formula	space group	system	functional	remark	result
Ba4LaY3Zn12Pd4	C2/m	-	ML-r²SCAN	-	reflectance (550 nm) 58.4 %
PtC6Li4H8Cl2	P-1, no. 2	-	ML-r²SCAN	-	r2SCAN gap without the coupling 2.32 eV
Li9NSe3	Pm-3m	at 300 K	ML-r²SCAN	-	frequency below which heat is carried (50%) 60.7 cm-1
Al12Cu4Mo	Im-3m, no. 229	-	ML-r²SCAN	-	universal anisotropy index 0.114
AgF4Nb	P4/mmm, no. 123	-	ML-r²SCAN	-	total infrared intensity 2164 km/mol
I41/amd Sn(101) on Pnma CaSc2O4(100)	-	-	ML-r2SCAN+rVV10 with HSE06 band edges	this method failed a lab check	hole barrier 3.03 eV
Co3Cu15Sb2AsAu	P4/mmm	-	ML-r²SCAN	-	bulk over shear modulus 3.08
K2PbTe4U	P2/m, no. 10	-	ML-r2SCAN+rVV10 shifted to the HSE06 gap	-	estimated onset above band gap 0.443 eV
SSn2Te2	R-3m, no. 166	-	ML-r2SCAN+rVV10	-	permittivity at 633 nm (ε1) 10.4
Si9Y5	P-1, no. 2	-	ML-r2SCAN+U	probably metallic, and in good metals electrons carry most of the heat	minimum lattice thermal conductivity 0.97 W/(m K)
Br16CaNa12Pb	Fm-3m, no. 225	-	ML-r2SCAN+rVV10 shifted to the HSE06 gap	-	refractive index at long wavelengths 1.77
MnNNi2Te	P4/mmm, no. 123	-	ML-r²SCAN	-	interband ε2 (1.5 eV) 18.1